Machine-learning estimates, not calculations

At the ML-predicted r²SCAN+rVV10 level, P6322 Ni3N(0001) on I4/mmm Y2BiO2(001) shows an ideal work of separation (W_sep) of 3.65 J m⁻².
According to ML-predicted r²SCAN+rVV10, titanium trialuminide (001) with a calcium(110) overlayer has an ideal work of separation (W_sep) of 1.69 J m⁻².
At the ML-predicted r²SCAN+rVV10 level, InGaP2(001) [zincblende (100)] with a diplatinum silicide (112) overlayer (remark: this method failed a lab check: work of separation) shows an ideal work of separation (W_sep) of 1.71 J m⁻².
According to ML-predicted r²SCAN+rVV10, P-62m TaN(10-11) on Pm-3n Nb3Ge(110) has an ideal work of separation (W_sep) of 4.25 J m⁻².
At the ML-predicted r²SCAN+rVV10 level, germanium difluoride (101) with an osmium diphosphide (010) overlayer shows an ideal work of separation (W_sep) of 0.91 J m⁻².
At the ML-predicted r²SCAN+rVV10 level, barium magnesium niobate (11-20) with an YbPd(110) overlayer (remark: this method failed a lab check: work of separation) shows an ideal work of separation (W_sep) of 1.43 J m⁻².
At the ML-predicted r²SCAN+rVV10 level, platinum(111)/calcium tungstate (001) (remark: this method failed a lab check: a work of adhesion's change between two substrates) shows a separation work of 0.59 J m⁻².
According to ML-predicted r²SCAN+rVV10, Pb2OClF(010) with a strontium hafnate (010) overlayer has an ideal work of separation (W_sep) of 0.56 J m⁻².